Values estimated by a neural network for materials that may not exist

ML-hybrid DFT (HSE06) run on Cs2SnI2Br4 (I4/m) finished: estimated band gap = 1.8 eV
ML-hybrid DFT (HSE06) run on Mg7Zn2Sb4As2 (P3m1) finished: estimated band gap = 0.6 eV